Machine-learning estimates for possibly hypothetical materials (not first-principles results).

We ran ML-DFT-r2SCAN on tetragonal Ca2VPt4Ge3 [P-4m2] (remark: probably metallic, and in good metals electrons carry most of the heat) and found that its minimum phonon thermal conductivity is 0.602 W/mK.
We ran ML-DFT-r2SCAN on cubic Sc3TlB [Pm-3m] (remark: probably metallic, and in good metals electrons carry most of the heat) and found that its minimum phonon thermal conductivity is 0.88 W/mK.
We ran ML-DFT-r2SCAN on Sr5Zn [P4/mmm] (remark: probably metallic, and in good metals electrons carry most of the heat) and found that its minimum phonon thermal conductivity is 0.278 W/mK.
We ran ML-r2SCAN+U on monoclinic MgMn6Ga2Ge2O20 [Pc] and found that its minimum phonon thermal conductivity is 1.92 W/mK.
When Pd8Pt2Bi [C2/m] is calculated with ML-DFT-r2SCAN (remark: probably metallic, and in good metals electrons carry most of the heat), the minimum phonon thermal conductivity is 0.668 W/mK.
We ran ML-DFT-r2SCAN on tetragonal Ca8Sc5AlPd4Au [P4/mmm] (remark: probably metallic, and in good metals electrons carry most of the heat) and found that its minimum phonon thermal conductivity is 0.546 W/mK.
When Bi3Ni18AsS16 [I4/mmm] is calculated with ML-DFT-r2SCAN (remark: probably metallic, and in good metals electrons carry most of the heat), the minimum phonon thermal conductivity is 1.01 W/mK.
We ran ML-DFT-r2SCAN on TiZn2SiGe2O10 [C2/m] and found that its minimum phonon thermal conductivity is 1.70 W/mK.
We ran ML-DFT-r2SCAN on orthorhombic CrIn2 [Pmmm] (remark: probably metallic, and in good metals electrons carry most of the heat) and found that its minimum phonon thermal conductivity is 0.581 W/mK.
When YRh4Sc6 [I-42m] is calculated with ML-DFT-r2SCAN (remark: probably metallic, and in good metals electrons carry most of the heat), the minimum phonon thermal conductivity is 0.650 W/mK.
We ran ML-DFT-r2SCAN on orthorhombic LaRhPt3 [Cmcm] (remark: probably metallic, and in good metals electrons carry most of the heat) and found that its minimum phonon thermal conductivity is 0.668 W/mK.
When triclinic La2Se2S [P-1] is calculated with ML-r2SCAN+rVV10, the minimum phonon thermal conductivity is 0.481 W/mK.
When tetragonal BaAlTi2Se5 [P4/mmm] is calculated with ML-r2SCAN+rVV10 (remark: probably metallic, and in good metals electrons carry most of the heat), the minimum phonon thermal conductivity is 0.609 W/mK.
When triclinic Mg13Ag2 [P-1] is calculated with ML-DFT-r2SCAN (remark: probably metallic, and in good metals electrons carry most of the heat), the minimum phonon thermal conductivity is 0.741 W/mK.
When hexagonal La6TcSb2 [P-62m] is calculated with ML-r2SCAN+rVV10 (remark: probably metallic, and in good metals electrons carry most of the heat), the minimum phonon thermal conductivity is 0.398 W/mK.
When trigonal SrGa2GeSi [P3m1] is calculated with ML-DFT-r2SCAN (remark: probably metallic, and in good metals electrons carry most of the heat), the minimum phonon thermal conductivity is 0.689 W/mK.